Li2Cu4S3 (C2/m), Cu migration by the vacancy mechanism, charge: 1, path: the easiest
functional: ML-HSE06 on a learned potential's paths
migration energy: 0.38 eV

ordered Cd0.5Zn0.5O (#7), vacancy-mediated Cd self-diffusion, ion charge: 2, path: the easiest
functional: ML-HSE06 on a learned potential's paths
migration energy: 0.86 eV

GaTaO4 (#12), vacancy-mediated O self-diffusion, ion charge: -2, path: the easiest
functional: ML-r²SCAN on a learned potential's paths
migration energy: 0.81 eV

LuSbO4 (#15), vacancy-mediated Lu self-diffusion, ion charge: 3, path: the easiest
functional: ML-r²SCAN on a learned potential's paths
migration energy: 3.32 eV

Ba3AuI5 (Pnma), I migration by the interstitial mechanism, charge: -1, path: the easiest
functional: ML-r²SCAN+rVV10 on a learned potential's paths
migration energy: 0.36 eV

Ra4Mg(CN2)4F2 (#14), vacancy-mediated F self-diffusion, ion charge: -1, path: the easiest
functional: ML-r²SCAN on a learned potential's paths
migration energy: 1.86 eV

RbNa2NiO2 (#76), vacancy-mediated O self-diffusion, ion charge: -2, path: the easiest
functional: ML-r²SCAN on a learned potential's paths
migration energy: 0.81 eV

AgGaMo2O8 (#164), vacancy-mediated Mo self-diffusion, ion charge: 2, path: the easiest
functional: ML-r²SCAN on a learned potential's paths
migration energy: 2.16 eV